Predictions of a model fitted to DFT for known or invented materials (not calculations):

When MnPtTiO6 (P-31c) is calculated with ML-r2SCAN+U, the energy of the next same-spin conduction band above the lowest conduction band is 0.01 eV.

We ran ML-r2SCAN+U on Tl2CaMnCl6 (I4/m) and found that its energy of the next same-spin conduction band above the lowest conduction band is 0.16 eV.

We ran ML-r2SCAN+rVV10 on Na8Np3UIn4Cl24 (C2/m) and found that its energy of the next same-spin conduction band above the lowest conduction band is 0.01 eV.

When Na2Tl3PuO6 (C2/m) is calculated with ML-DFT-r2SCAN, the energy of the next same-spin conduction band above the lowest conduction band is 0.07 eV.

We ran ML-r2SCAN+U+rVV10 on AgCu2MoBr8 (P-1) and found that its energy of the next same-spin conduction band above the lowest conduction band is 0.34 eV.

When Sr4Cu2WSeO12 (P4/m) is calculated with ML-DFT-r2SCAN, the energy of the next same-spin conduction band above the lowest conduction band is 0.17 eV.

When CaVS3 (Cmc21) is calculated with ML-DFT-r2SCAN, the energy of the next same-spin conduction band above the lowest conduction band is 0.02 eV.

We ran ML-r2SCAN+U on BaCoO2Br (Cmcm) and found that its energy of the next same-spin conduction band above the lowest conduction band is 0.10 eV.